Estimated by a model fitted to DFT

| Compound | Space group | System | Functional | Migration barrier [eV] |
|---|---|---|---|---|
| zinc-blende BAs | F$\bar{4}$3m | diffusion of the Zr$_{B}$-V$_{B}$ complex, q=+2 | ML-predicted r2SCAN meta-GGA | 3.89 |
| GaSb | F-43m | Ru migration by the interstitial mechanism, zinc-blende, charge +1 | estimated r2SCAN meta-GGA | 0.76 |
| rhombohedral LiTaO$_{3}$ | R3c | interstitial Re (Re$_{i}$) diffusion, q=+2 | estimated r2SCAN meta-GGA | 2.25 |
| Ga2O3 | C2/m | He migration by the interstitial mechanism, β-phase, charge 0 | surrogate r2SCAN meta-GGA | 0.54 |
| bixbyite Y$_{2}$O$_{3}$ | Ia$\bar{3}$ | diffusion of the I$_{O}$-V$_{O}$ complex, q=+3 | ML-predicted r2SCAN meta-GGA | 2.07 |
| corundum Al$_{2}$O$_{3}$ | R$\bar{3}$c | interstitial Nb (Nb$_{i}$) diffusion, q=+5 | surrogate r2SCAN meta-GGA | 4.72 |
| monoclinic HfO$_{2}$ | P2$_{1}$/c | diffusion of the N$_{O}$-V$_{O}$ complex, q=-1 | estimated HSE06 hybrid DFT | 3.17 |
| rhombohedral LaAlO$_{3}$ | R$\bar{3}$c | interstitial H (H$_{i}$) diffusion, q=+1 | surrogate r2SCAN meta-GGA | 0.49 |
| bulk 2H-WSe$_{2}$ | P6$_{3}$/mmc | interstitial La (La$_{i}$) diffusion, q=+3 | ML-r2SCAN meta-GGA | 1.72 |
| GaP (gallium phosphide) | - | interstitial Re (Re$_{i}$) diffusion, q=+1 | ML-estimated r2SCAN meta-GGA | 1.19 |
| 3C-SiC | F-43m | C-vacancy-assisted migration of C-site Mn, -2 charge state | ML-estimated r2SCAN meta-GGA | 4.26 |
| tetragonal ZrO$_{2}$ | P4$_{2}$/nmc | interstitial Au (Au$_{i}$) diffusion, q=+3 | ML-HSE06 hybrid DFT | 2.29 |